Learned estimates of DFT results for materials that may not exist (not first-principles results).

When monoclinic Li4AsP3H8O16 [No. 15] is calculated with ML-r²SCAN (remark: without LO-TO splitting), the highest phonon wavenumber at q = 0 (without LO–TO splitting) is 3522 cm-1.
We ran ML-r²SCAN on Ca3W on a-HfO2 (remark: a learned potential made the glass) and found that its work of separation with slabs frozen at the interface geometry is 2.93 J/m2.
When monoclinic Li5InO4 [No. 12] is calculated with ML-r²SCAN, the electronic dielectric permittivity εel (r2SCAN meta-GGA) is 3.16.
When triclinic C20H16Cl2O4S2 [No. 2] is calculated with ML-r2SCAN+rVV10, the mh* is 6.5 m_0.
We ran ML-r²SCAN on tetragonal Sc2Rh4GaAl [No. 123] and found that its predicted bandgap is 0.00 eV.
We ran ML-r²SCAN on the (011) orthorhombic Pu3Ti surface [No. 63] and found that its vacuum work function is 3.08 eV.
We ran ML-r2SCAN+rVV10 on amorphous tantalum-carbon-hydrogen (32 at.% Ta, 60 at.% C and 8 at.% H, 2.462 g/cc) (remark: a learned potential made the glass) and found that its modulus of elasticity is 259 GPa.
When rhombohedral CaSn8Ge7S16 [No. 160] is calculated with ML-HSE06, on the structure from r2SCAN+rVV10, the optical dielectric constant ε∞ calculated with HSE06 is 13.3.
When AuSi3O [P-3m1] (temperature: 300) is calculated with ML-r2SCAN+rVV10, the isotope-pure κph at T = 300 K, averaged over directions (BTE, r2SCAN) is 14.6 W m⁻¹ K⁻¹.
We ran ML-r2SCAN, quasi-harmonic to first order on orthorhombic Pu2In [No. 58] and found that its r2SCAN-calculated average linear thermal expansivity at T = 300 K is 15.6 10⁻⁶/K.
We ran ML-r2SCAN+rVV10 with HSE06 band edges on a Tl(0001)/monoclinic tungsten trioxide-type WO3(−101) stack and found that its barrier height ΦBn is 0.07 eV.
We ran ML-r2SCAN+rVV10 on 1L-SnS in contact with Ni(100) and found that its unrelaxed interfacial cleavage energy is 2.76 J/m2.
We ran ML-r2SCAN+rVV10 on ZnGeO3(0001) on a Nb3B2(100) substrate (remark: this method failed a lab check) and found that its work per unit area to separate the interface into two free surfaces is 2.79 J/m2.
We ran ML-r2SCAN+rVV10 on amorphous germanium-silicon-antimony-tellurium (20 at.% Ge, 39 at.% Si, 5 at.% Sb and 36 at.% Te) (remark: a learned potential made the glass) and found that its per-atom formation energy is 0.11 eV atom⁻¹.
We ran ML-r²SCAN on a-SiO2/RbO_x/a-HfO2 (remark: a learned potential made the glass; this method failed a lab check; the HfO2 is largely crystalline) and found that its Vth shift is -2.192 V.
When 1L-PtTe2 in contact with CoSi2(110) is calculated with ML-r2SCAN+rVV10 with HSE06 band edges (remark: this method failed a lab check), the barrier height ΦBn is 0.89 eV.